Within ML-r2SCAN+rVV10, La5YAs6 (space group C2/m) is found to have an interband imaginary permittivity ε″ at 1.5 eV of 10.0.

MgNi6Ge6 (space group Immm) was studied in ML-r²SCAN, where its interband imaginary permittivity ε″ at 1.5 eV equals 23.9.

Within ML-r2SCAN+rVV10, YZrMn2Bi4 (space group I4/mmm) is found to have an interband imaginary permittivity ε″ at 1.5 eV of 22.1.

Within ML-r²SCAN, MoNi9La2 (space group P4/mmm) is found to have an interband imaginary permittivity ε″ at 1.5 eV of 38.8.

Within ML-r2SCAN+rVV10, Pd2IrSe6 (space group C2/m) is found to have an interband imaginary permittivity ε″ at 1.5 eV of 21.8.

Within ML-r²SCAN, YScPd (space group Pnma) is found to have an interband imaginary permittivity ε″ at 1.5 eV of 21.3.

Within ML-r²SCAN, Sr9Ti4In3B2Pd9 (space group P3m1) is found to have an interband imaginary permittivity ε″ at 1.5 eV of 18.8.

Pd4Al3Ge (space group Im-3m) was studied in ML-r²SCAN, where its interband imaginary permittivity ε″ at 1.5 eV equals 14.9.